Surrogate-model predictions

estimated HSE06 gives a single Ni interstitial as a nearest neighbour of the K_i defect in monoclinic HfO2 (space group P21/c) a defect-pair binding energy for K_i(+1) + Ni_i(+3) → K_i–Ni_i(+4) of -0.56 eV.